1. Cs3PoF8 [I-42m]: ML-DFT-r2SCAN ΔE_f -2.60 eV per atom